ML-r²SCAN+rVV10 with HSE06 band edges gives tetragonal SnO$_{2}$(100)/zinc-blende AlSb(100) a valence band lineup (SnO$_{2}$ measured from AlSb) of -3.1 eV.